# ML estimates (not calculations)

Compound & Space group & System & Method & Remark & Result \\
\hline
tetragonal potassium azide (001) with a cubic scandium antimonide (100) overlayer & - & - & ML-r2SCAN+rVV10 & this method failed a lab check & work of separation W_sep 0.55 J m⁻² \\
tetragonal Fe2AgNaS4 & I-4 & missing S atom (v_S), in the growth that favours it most & ML-r2SCAN+rVV10 with HSE06 band edges & further charges may be stable & defect formation energy with EF halfway between the VBM and CBM 2.07 eV \\